Estimates, from a fitted model

Table. ML-estimated mean atomic volume [Å³].
MgSnS<sub>2</sub> | 21.8
Rb<sub>3</sub>CoO<sub>3</sub> | 21.4
La<sub>3</sub>CuSiS<sub>7</sub> | 22.2
Ag2Te9Si14 | 25.7
ZrMnSe<sub>3</sub> | 23.4
Mn3Cu11 | 12.55
Rb2SnPd3S6 | 24.9
SnB5H11O3 | 10.33
Sr<sub>5</sub>Li<sub>2</sub>P<sub>2</sub>W<sub>3</sub>O<sub>20</sub> | 13.20
Gd<sub>2</sub>TaGe<sub>3</sub> | 20.9
Cs<sub>2</sub>LiAlF<sub>6</sub> | 16.54
Sm0.4Gd0.6 | 33.0
Fe3I2Br4 | 28.3
Ge<sub>9</sub>H<sub>6</sub>INO<sub>2</sub> | 17.99
MgMn<sub>2</sub>Ag<sub>2</sub>Ge<sub>2</sub>O<sub>13</sub> | 12.85
Bi<sub>2</sub>W<sub>3</sub>Sn<sub>15</sub>O<sub>15</sub> [P-1, no. 2] | 19.24
Sr<sub>3</sub>Al<sub>2</sub>Ge<sub>3</sub>O<sub>12</sub> [Ia-3d, no. 230] | 11.79
NaC<sub>6</sub>O<sub>3</sub>NH<sub>6</sub>S<sub>0.96</sub>Se<sub>0.04</sub> | 10.76
CoSnPd | 15.20
PAlS<sub>3</sub> | 21.2
CaScO [Pnma] | 18.16
YHfSb | 24.7
NPH<sub>12</sub>Ge<sub>3</sub> | 11.93
BaPdF<sub>6</sub> | 14.28
C<sub>2</sub>Ca<sub>4</sub>CuH<sub>6</sub>La<sub>4</sub>O<sub>18</sub> | 11.77
Ca2La2Pb2O | 28.0
Na3Ca6Eu3As7 | 27.3
Mg3Sm2Cu9P7 | 15.52
GaH12C6Se2Br3 | 13.94
BaPrNi<sub>2</sub>O<sub>6</sub> | 11.76
AlH<sub>3</sub>Br<sub>3</sub>N | 20.7
Ba<sub>2</sub>FeC<sub>3</sub>O<sub>9</sub>F [P2<sub>1</sub>/m, no. 11] | 12.76